Machine-learning estimates, not calculations

With ML-predicted r2SCAN+rVV10, we obtain for the tetragonal Cu₂CdSiTe₄ (103)/stannite Cu₂CdGeTe₄ (103) interface a work of separation of 1.22 J/m². Calculations on the fcc rhodium (111)/rhombohedral alumina (011̄2) interface with ML-predicted r2SCAN+rVV10 (remark: this method failed a lab check: work of separation) yield a work of separation of 1.72 J/m².